- a-W-Si-O (cation ratio W:Si = 77:23): ML-r2SCAN+rVV10 (remark: a learned potential made the glass) E-modulus 40 GPa
- a-Ag-As-Se (36 at.% As and 19 at.% Se, balance Ag): ML-r2SCAN+rVV10 (remark: a learned potential made the glass) E-modulus 40 GPa